Neural-network predictions for materials that may not exist (not first-principles results):

| crystal | space group | case | functional | remark | E_f(defect) at E_F = (E_V + E_C)/2 for the most favorable chemical potentials [eV] |
|---|---|---|---|---|---|
| O11Sn4Sr4 | P1 | interstitial hydrogen atom | an ML model of the study of a defect (r²SCAN, against HSE06's band edges) | further charges may be stable | 0.8 |